Output of a DFT surrogate (not simulated directly)

Task: estimate the ML-r²SCAN result for Rb$_3$Os$_2$O$_8$ (R$\bar{3}$m, no. 166).
Answer: product of resistivity and electron mean free path along the most favourable axis 92 ×10⁻¹⁶ Ω m²

Task: estimate the ML-r²SCAN result for Sc$_4$CoPt$_2$Ga (R$\bar{3}$m, no. 166).
Answer: C$_{44}$ 51.1 GPa

Q: What does ML-r²SCAN give for MgAs$_2$O$_6$ (C2/c, no. 15)?
A: The band gap E$_g$ neglecting spin-orbit coupling (r2SCAN) is 3.89 eV.

Q: What does ML-r²SCAN+rVV10 give for Cmcm YGe(001) on P63mc AlN(11-20)?
A: The shortest interatomic distance across the interface is 2.25 Å.

Q: What does ML-r²SCAN give for SrBa(CN$_2$)Br$_2$ (Cm, no. 8)?
A: The atomic volume is 25.1 Å³ per atom.

Task: estimate the ML-r²SCAN+U result for NiHf(LaO$_3$)$_2$ (P2/c, no. 13).
Answer: highest magnetic moment on any atom 1.69 Bohr magnetons

Task: estimate the ML-r²SCAN+U result for Ac$_2$CdMnO$_6$ (C2/m, no. 12).
Answer: predicted rate of change of the minimum vertical gap with the natural logarithm of volume -4.76 eV

Task: estimate the ML-r²SCAN+rVV10 result for Zr$_2$SnO$_5$ (P4/mmm, no. 123).
Answer: incompressibility K 127 GPa

Task: estimate the ML-r²SCAN result for LaY$_3$Zr$_{21}$In$_3$Au$_4$ (Pmc2$_1$, no. 26).
Answer: formation energy with SOC -0.31 eV/atom

Q: What does ML-r²SCAN give for Cd$_2$HgTe$_3$ (Cc, no. 9)?
A: The band gap E$_g$ neglecting spin-orbit coupling (r2SCAN) is 0.60 eV.

Q: What does ML-r²SCAN+rVV10 give for SrRhSn$_4$ (I4/mcm, no. 140)?
A: The spectral reflectance R(λ) at 550 nm is 54.4 %.

Q: What does ML-r²SCAN+rVV10 give for a Si$_3$N$_4$(10$\bar{1}$0) (P31c)/In$_6$S$_7$(001) (P2$_1$/m) stack?
A: The interface dipole Δ is 0.19 eV.

Q: What does ML-r²SCAN give for Ce$_3$Hf$_3$Ti$_2$Se$_8$O$_8$ (I$\bar{4}$2m, no. 121)?
A: The energy of the next conduction band above the lowest one is 0.00 eV.

Task: estimate the ML-r²SCAN result for PbFCl-type gadolinium oxide chloride.
Answer: electronic polarizability 6.30 Å³ per formula unit

Q: What does ML-r²SCAN+U give for ZnFeHf2O6 (R-3)?
A: The phonon contribution to the Helmholtz free energy (T = 1000 K) is -245 meV per atom.

Q: What does ML-r²SCAN give for CaPtAgAu2 (P4/nmm)?
A: The mass density is 12.2 g/cm^3.

Q: What does ML-r²SCAN give for TaSi4ZnGe2 (P4/mmm)?
A: The ρλ along the worst axis is 27.2 ×10⁻¹⁶ Ω m².

Task: estimate the ML-r²SCAN+rVV10 result for amorphous B20Te80 (remark: a learned potential made the glass).
Answer: average coordination number 2.7

Task: estimate the ML-r²SCAN result for MoGa$_3$Si$_4$ (P2/m, no. 10).
Answer: longitudinal wave velocity 6.07 km s⁻¹

Task: estimate the ML-r²SCAN result for YMgAu$_4$Al$_2$ (R$\bar{3}$m, no. 166).
Answer: Debye temperature 230 K

Task: estimate the ML-r²SCAN result for La5Mo3 (P4/mmm).
Answer: width of the energy range where the principal components of Re ε differ in sign 0.000 eV

Q: What does ML-r²SCAN give for Y$_5$RuPd$_4$ (P4/mmm, no. 123)?
A: The sound velocity v$_T$ (shear mode) is 2.22 km s⁻¹.

Q: What does ML-r²SCAN give for Ra$_4$CdSn$_3$O$_{12}$ (Im$\bar{3}$m, no. 229)?
A: The C$_{11}$ is 212 GPa.

Task: estimate the ML-r²SCAN+U result for Na$_2$Mn$_2$Cr$_4$PO$_{14}$ (P2/c, no. 13).
Answer: first-order pressure coefficient of the electronic gap 0 meV/GPa

Task: estimate the ML-r²SCAN+rVV10 result for ordered Na$_{0.5}$Cs$_{0.5}$I (R3m, no. 160).
Answer: hole effective mass in the ab plane 2.49 m_0

Q: What does ML-r²SCAN give for PbTh3O8 (I-42m)?
A: The total integrated IR intensity is 12930 km/mol.

Task: estimate the ML-vdW-DF3-opt2 result for aluminium arsenite (AlAsO$_3$) (P2$_1$, no. 4).
Answer: atomic volume 15.2 Å³ per atom

Q: What does ML-r²SCAN+U give for MgCo$_2$Al$_6$O$_{12}$ (I4$_1$/amd, no. 141)?
A: The net magnetization is 0.003 T.

Task: estimate the ML-r²SCAN+rVV10 result for Ir(111) on a Ti$_2$N(101) (anti-rutile structure) substrate (remark: this method failed a lab check).
Answer: θ$_c$ 61 deg

Q: What does ML-r²SCAN with spin–orbit coupling give for C$_{12}$H$_{18}$BrLaO$_3$ (P2$_1$, no. 4)?
A: The spin-splitting energy ΔE (VB) is 0.67 meV.

Q: What does ML-r²SCAN give for Cu$_3$MoS$_3$ (Cmcm, no. 63)?
A: The incompressibility K is 76 GPa.

Task: estimate the ML-r²SCAN result for KYHf3CN4 (R3m).
Answer: energy of the next conduction band above the lowest one 1.59 eV